Neural-network predictions

When KAu(IO₃)₄ (C2) is calculated with ML-r²SCAN, the heat of formation is -0.44 eV/atom.
When AlNbO₄ (Pnc2) is calculated with ML-r²SCAN, the ε∞ (r2SCAN) is 4.64.
We ran ML-r²SCAN on TiNbSiN (P4/mmm) and found that its modulus of elasticity in shear is 87 GPa.
We ran ML-HSE06 + spin-orbit coupling on the AlAs₁₋ₓSbₓ (x = 0.3125)/GaAs₁₋ₓSbₓ (x = 0.8125) interface, pseudomorphic on GaAs(001) (remark: this method failed a lab check) and found that its valence band offset ΔEv (positive if lower in GaAs₀.₁₈₇₅Sb₀.₈₁₂₅) is -0.97 eV.
We ran ML-r2SCAN+rVV10 on MnBe2 (P6/mmm) and found that its modulus of elasticity in shear is 133 GPa.
When R-3m RbNdS2(0001) on Pnma Ca2Sn(001) is calculated with ML-r2SCAN+rVV10 (remark: this method failed a lab check), the work of separation is 0.36 J/m².
When amorphous germanium-selenium-sulfur (22 at.% Ge, 51 at.% Se and 27 at.% S) is calculated with ML-r2SCAN+D3 (remark: a learned potential made the glass), the estimated band gap (tail states excluded) is 1.98 eV.
When a-Al₃₀.₅Mg₈.₃Li₄.₈O₅₆.₄ is calculated with ML-r2SCAN with HSE06's shift (remark: a learned potential made the glass; this method failed a lab check), the estimated Tauc bandgap Eg is 5.24 eV.
When amorphous carbon-nitrogen-sulfur (53 at.% C, 10 at.% N and 37 at.% S, ρ = 2.683 g/cm³) is calculated with ML-r2SCAN+rVV10 (remark: a learned potential made the glass), the formation energy relative to the pure elements is 0.26 eV/atom.
When vacancy-mediated O self-diffusion in CaCu₇O₁₂ (Im-3) (path: the easiest) is calculated with ML-r2SCAN on a learned potential's paths, the migration energy is 1.10 eV.
We ran ML-r2SCAN+rVV10 with HSE06 band edges on Fm-3m RbH(100) on Pm-3m BaZrO3(100) and found that its valence band offset ΔEv (positive if lower in BaZrO₃) is 0.47 eV.
We ran ML-r2SCAN+rVV10 with HSE06 band edges on P63/mmc Be(0001) on P63mc NiS(0001)A (remark: this method failed a lab check) and found that its Schottky barrier Φn is 0.74 eV.
When monolayer SnS on TiTe2 is calculated with ML-r2SCAN+rVV10, the work of adhesion W_adh for rigid separation is 0.33 J/m².
We ran ML-r2SCAN+rVV10 on a CuZn (110)/NbO (110) stack (remark: this method failed a lab check) and found that its work of separation is 2.56 J/m².
When Rh₄CdZn₄(105) surface (I4mm) is calculated with ML-r²SCAN, the WF is 4.61 eV.
When Nb₈NiGe₄B₁₆F₃ (P-3m1) is calculated with ML-r²SCAN, the heat of formation is -0.82 eV/atom.
When an isolated Nb solute atom in fcc Al is calculated with ML-r²SCAN, the dissolution energy from the elemental solute is -1.10 eV.
When I_Te in AgCuAl₂Te₄ (I-42m) (at the chemical potential limit most favorable to the defect) is calculated with ML-r2SCAN+rVV10 with HSE06 band edges (remark: further charges may be stable), the energy of defect formation with the Fermi level at the gap centre is 1.42 eV.
When v_S in BiSbSeS₃ (C2/m) (at the chemical potential limit most favorable to the defect) is calculated with ML-r2SCAN with HSE06 band edges (remark: further charges may be stable), the energy of defect formation with the Fermi level at the gap centre is 0.40 eV.
We ran ML-r²SCAN on monoclinic CsZnPO₄ and found that its modulus of elasticity in shear is 16.1 GPa.
When HfMoB₂ (Amm2) is calculated with ML-r²SCAN, the modulus of elasticity in shear is 205 GPa.
We ran ML-r2SCAN+rVV10 on Y₃Pd₄(10-10) surface (R-3) and found that its WF is 3.38 eV.
We ran ML-r2SCAN+rVV10 on Ba₂La₂Bi₃ (P1) and found that its plasma frequency ωp is 0.96 eV.
We ran ML-r2SCAN+rVV10 with HSE06 band edges on a Fm-3m TiN (100) contact to F-43m ZnSe (110) (remark: this method failed a lab check) and found that its Schottky barrier Φn is 0.47 eV.